Approximate values from a learned model for materials that may not exist.

With ML-r2SCAN with HSE06's shift, we obtain for glassy 61.1SiO2·25.7Al2O3·13.2K2O (remark: a learned potential made the glass; this method failed a lab check) an estimated Tauc-plot optical bandgap of 6.17 eV.
Calculations on glassy 75.8SiO2·16.8Al2O3·7.5Y2O3 with ML-r2SCAN with HSE06's shift (remark: a learned potential made the glass; this method failed a lab check) yield an estimated Tauc-plot optical bandgap of 6.60 eV.